Estimates for ideal, clean interfaces

formula, theory, remark, result
Pm-3m SrTl(111) on Fm-3m VN(100), ML-r²SCAN+rVV10, -, work of separation (WoS) 1.11 J/m^2
fluorite CaF2 (111) on trigonal Pd3P2S8 (0001), ML-r²SCAN+rVV10, -, work of separation (WoS) 0.14 J/m^2
B2O3 (01−11) with a Ga (010) overlayer, ML-r²SCAN+rVV10, this method failed a lab check: a work of adhesion's change between two substrates, interfacial cleavage energy 0.19 J/m^2
cubic K2SnCl6 (110) on orthorhombic Sr2SnS4 (010), ML-r²SCAN+rVV10, -, work of separation (WoS) 0.31 J/m^2
hexagonal Cr2AlC (0001) on hexagonal SrCuAs (11-20), ML-r²SCAN+rVV10, this method failed a lab check: work of separation, work of separation (WoS) 2.6 J/m^2
Fm-3m Cu(100) on P42/n Nb3Si(100), ML-r²SCAN+rVV10, -, work of separation (WoS) 3.47 J/m^2
bcc Ta (111) on trigonal Ti3O (0001), ML-r²SCAN+rVV10, -, work of separation (WoS) 4.41 J/m^2
cubic Ir (111) on tetragonal ZnCN2 (110), ML-r²SCAN+rVV10, this method failed a lab check: work of separation, work of separation (WoS) 1.04 J/m^2
rock-salt ThP (100) on hexagonal Ru (10-11), ML-r²SCAN+rVV10, -, work of separation (WoS) 3.46 J/m^2
fcc Cu (111) on orthorhombic FeSe2 (001), ML-r²SCAN+rVV10, this method failed a lab check: work of separation, work of separation (WoS) 1.93 J/m^2
cubic LaCd (110) on B20 PdGa (110), ML-r²SCAN+rVV10, -, work of separation (WoS) 2.7 J/m^2
GaPO4 (01−12) with a Pt3Sn (111) overlayer, ML-r²SCAN+rVV10, this method failed a lab check: a work of adhesion's change between two substrates, interfacial cleavage energy 0.89 J/m^2
Pbcn Mo2C(101) on Im-3m Fe(110), ML-r²SCAN+rVV10, -, work of separation (WoS) 4.23 J/m^2
cubic La2Hf2O7 (110) on monoclinic SrNb2O6 (010), ML-r²SCAN+rVV10, -, work of separation (WoS) 1.42 J/m^2
Pm-3m BaSnO3(110) on P21/m HfS3(001), ML-r²SCAN+rVV10, -, work of separation (WoS) 0.33 J/m^2
hexagonal FeSn (20-21) on rhombohedral RbSmSe2 (10-14), ML-r²SCAN+rVV10, this method failed a lab check: work of separation, work of separation (WoS) 0.75 J/m^2